ThAg2Cs2Se4 in C2/m, monoclinic by ML-r2SCAN+rVV10 → hole mass 1.0 m_e
N14H18O7 in P6_3cm, hexagonal by ML-r2SCAN+rVV10 → hole mass 15 m_e
InBiSe3 in Pbcn, orthorhombic by ML-r2SCAN+rVV10 → hole mass 1.1 m_e
MgFrI3 in P6_3/mmc, hexagonal by ML-r2SCAN+rVV10 → hole mass 1.2 m_e
PtZn2Er2Ba3O10 in C2/m, monoclinic by ML-r2SCAN → hole mass 3 m_e
In2MgO4 in Imma, orthorhombic by ML-r2SCAN → hole mass 2.4 m_e
Ga6Ba20Te19As2O15 in P-1, triclinic by ML-r2SCAN → hole mass 1.7 m_e
H13C17N5 in P4_2/mcm, tetragonal by ML-r2SCAN+rVV10 → hole mass 5 m_e
Be6Ga8AlGe6Sc3N24 in P1, triclinic by an ML model of a calculation of effective masses (r2SCAN on HSE06's structure, without spin-orbit coupling) → mean hole mass 1.8 mₑ
PaRb5O5 in P1, triclinic by ML-r2SCAN → hole mass 5 m_e
In2SrP2 in P6_3/mmc, hexagonal, carriers: holes by ML-HSE06 with spin-orbit coupling where it matters, averaged at 300 K, over all directions → mean hole mass in HSE06 0.17 mₑ
Rb2SeCl6 in Fm-3m, cubic by ML-r2SCAN+rVV10 → hole mass 2.1 m_e